Machine-learning estimates, not calculations

{"formula": "YF3", "sg": "Pnma", "case": "Re(i), q = +1, orthorhombic", "xc": "ML-estimated r2SCAN", "diffusion barrier [eV]": 1.63}
{"formula": "zinc-blende AlAs", "case": "Pd(i) carrying total charge 0", "xc": "ML-r2SCAN", "migration barrier [eV]": 0.44}
{"formula": "Si2N2O", "case": "Ti on interstitial sites in the +4 charge state, orthorhombic", "xc": "ML-estimated HSE06", "rate-limiting migration barrier [eV]": 1.19}
{"formula": "BeO", "case": "Se_O–V_O pair carrying total charge +2, wurtzite", "xc": "ML-r2SCAN", "hopping barrier for long-range diffusion [eV]": 3.4}
{"formula": "ZnSe", "case": "interstitially diffusing W with charge +6, zinc-blende", "xc": "surrogate r2SCAN", "diffusion barrier [eV]": 2.06}
{"formula": "ZrO2", "case": "S(i) carrying total charge -2, tetragonal", "xc": "surrogate r2SCAN", "migration barrier [eV]": 1.31}
{"formula": "In0.5Ga0.5As, with In and Ga in alternate (001) planes (the real alloy is mostly random)", "case": "diffusing W interstitials in the +6 charge state", "xc": "surrogate HSE06", "migration enthalpy [eV]": 2.14}
{"formula": "BN", "case": "K_B–V_B complex in the -5 charge state, zinc-blende", "xc": "surrogate HSE06", "migration barrier [eV]": 3.58}
{"formula": "SnO", "case": "Ti interstitial [+1], tetragonal", "xc": "surrogate r2SCAN", "activation energy for migration [eV]": 0.85}
{"formula": "GaAs", "sg": "F-43m", "case": "I migration by the vacancy mechanism, zinc-blende, on As's site, paired with a vacancy of As, charge +1", "xc": "ML-estimated r2SCAN", "migration barrier [eV]": 2.86}
{"formula": "zinc-blende GaP", "case": "interstitially diffusing Ru [+2]", "xc": "ML-predicted r2SCAN", "rate-limiting migration barrier [eV]": 1.4}
{"formula": "Al2O3", "case": "interstitial Ru, q = +4, corundum", "xc": "ML-estimated r2SCAN", "hopping barrier for long-range diffusion [eV]": 4.59}